Rough figures, taken from calculations and perturbed at random.

Entry for I4/mcm BaTe2(112) covered by I23 Bi12SiO20(110): approximate r²SCAN+rVV10 with HSE06 band edges E_v(film) - E_v(substrate) = about -2.42 eV.
What does approximate HSE give for the solute segregation energy ΔE_seg referenced to a bulk-like site in Si of Sn incorporated on Ge or Si sites at the boundary between the Si0.5Ge0.5 layer and the underlying Si(110) (1.19×10¹⁴ per cm²) (remark: the alloy is an ordered stand-in)? -0.05 eV.
For Li on Zn's site next to a vacancy of Zn in wurtzite ZnO (P63mc) (remark: Li_Zn probably holds its hole too weakly here), the association energy (energy cost of separating the pair) for Li_Zn⁻¹ + v_Zn⁺¹ -> (Li_Zn–v_Zn)⁰ at the approximate r²SCAN level of theory is 0.1 eV.
Estimated upper limit on E_mig for 3D diffusion for the N–vacancy pair moving on the O sublattice in rutile SnO2 (1+ charge state) (approximate r²SCAN): 1.75 eV.
Within the approximate r²SCAN (VASP, relaxed, spin orbit: False) approximation, the segregation energy relative to the bulk for In substituting for Si in plane 5 (site 1, 4 Si neighbors) at the a-Ni0.50Si0.50/Si interface, sample 4 takes the value 0.05 eV.
The predicted barrier to long-range migration in three dimensions for Br migration by the interstitial mechanism in SiGe (F-43m, ordered zinc-blende, charge +1) (remark: At the highest saddle the closed shell isn't the lowest electronic state), using approximate HSE, is about 1.74 eV.
Estimated E_v(first layer) - E_v(second layer) for a Hg0.5Mg0.5S/Cd0.125Mg0.875S heterostructure, coherently strained to (001)-oriented InP (approximate HSE06 + SOC): 0.52 eV.
The short answer is that the approximate PBE0 association energy (energy cost of separating the pair) for Si_Hf⁻² + Si_Hf⁻² -> (Si_Hf–Si_Hf)⁻⁴ for a Si-on-Hf antisite adjacent to a Si-on-Hf antisite (Si_Hf–Si_Hf) in zircon-type HfSiO4 (remark: some electrons of Si_Hf–Si_Hf(-4) may be the host's own; Si_Hf–Si_Hf(-4) may not be converged) is 0.65 eV.
Using approximate r²SCAN, we find that the maximum saddle-point energy of jumps in which the solute moves for the F–vacancy pair moving on the O sublattice in rhombohedral LaAlO3 (3+ charge state) (remark: The guest and the vacancy have formal charges of one sign, so they may repel, and be kept together only by the definition) is about 1.25 eV.
At the approximate HSE06 + SOC level, the E_c(second layer) - E_c(first layer) for an AlP/In0.0625Al0.9375As0.3125P0.6875 heterostructure, coherently strained to (001)-oriented GaP is 0.12 eV.
We consider P substituting for Si in plane 1 of the interface between Si0.5Ge0.5 and amorphous Ti0.62(Si,Ge)0.38 (site 4, 2 Ti and 3 Ge neighbors, sample 1), for which the approximate HSE06 + SOC segregation energy relative to the bulk is -1.3 eV.
Our approximate r²SCAN estimate of the unrelaxed work of adhesion for a BiCu electrode on a-ZrO2 (remark: a learned potential made the glass) is about 0.4 J m-2.
Result for C at the B position adjacent to C at the B position (C_B–C_B) in h-BN (P63/mmc, hexagonal), approximate HSE level, association energy (energy cost of separating the pair) for neutral pair from neutral constituents: about -0.29 eV.
The entry for R-3m KLaO2(10-14) covered by P-4m2 Si3Ge(112) [diamond structure (110)] records the approximate r²SCAN+rVV10 with HSE06 band edges E_v(film) - E_v(substrate) as 3.01 eV.
In approximate HSE, the barrier to long-range migration in three dimensions associated with interstitial Fe (Fe_i) diffusion in zinc blende BAs (neutral charge state, unpaired electrons: 2) is 2.3 eV.
The approximate r²SCAN with HSE06 band edges functional places the E_c − E_F at the interface for Sm on AlGaSb2(001) (remark: this method failed a lab check: a barrier's change between two contacts on one III–V crystal; this method failed a lab check: a barrier's change between two nitrides or other such compounds on Si or Ge; 4f levels left out) at 0.44 eV.
